Output of a DFT surrogate for known or invented materials:

Calculations on cubic Li3Sb(110) covered by tetragonal In(101), lattice match 3 with ML-r2SCAN+rVV10 with HSE06 band edges (remark: this method failed a lab check) yield an n-type Schottky barrier height of 0.58 eV.

Calculations on Pd2AgGa8 (C2/m) with ML-r²SCAN yield a predicted band-gap energy of 0.00 eV.